Machine-learning estimates for known or invented materials (not first-principles results)

Calculations on CsSb (P21/c) with ML-r2SCAN + spin-orbit coupling yield a spin-orbit-induced spin splitting in the valence band of 0.00 meV.

Calculations on Pt5PdGe (P4/mmm) with ML-DFT-r2SCAN yield a single-crystal elastic constant C66 of 107.0 GPa.

Calculations on Ba3Si2Pd6Rh6 (P3m1) with ML-DFT-r2SCAN yield an absorptive part of the interband relative permittivity at 3 eV of 11.8.

Calculations on the interface of InxGa1−xAs (x = 0.25) with AlSb on InP(001) with ML-HSE06 + spin-orbit coupling yield an estimated bandgap of the second layer of 1.06 eV.

Calculations on rhombohedral BiI3(01-12) covered by trigonal Te(10-10) with ML-r2SCAN+rVV10 yield an interfacial dipole energy of -0.20 eV.

Calculations on Au3O4F2 (Pc) with ML-r2SCAN+U yield a minimum lattice thermal conductivity κ_min of 0.589 W/mK.

Calculations on Rb3YNpCuO8 (Ama2) with ML-DFT-r2SCAN yield a density of 5.59 g/cm3.

Calculations on Cs2Rb2MgPo4 (Ibam) with ML-r2SCAN+rVV10 yield a density of states effective mass of holes of 2.97 mₑ.

With ML-DFT-HSE06, we obtain for Sr2ZnUO6 (P21/c) an estimated Eg^dir (with SOC) of 3.41 eV.

With ML-DFT-r2SCAN, we obtain for LaCBr7 (P-1) a minimum lattice thermal conductivity κ_min of 0.229 W/mK.

With ML-DFT-r2SCAN, we obtain for V2Ag6Sn (P21) an E_coh of 3.27 eV atom⁻¹.

Calculations on HgPtF6 (P21/c) with ML-DFT-r2SCAN yield a density-of-states mass of conduction electrons of 1.31 mₑ.